a-Ge18Te34Se48; ML-r²SCAN+rVV10 (remark: a learned potential made the glass); mass density: 4.75 g/cm3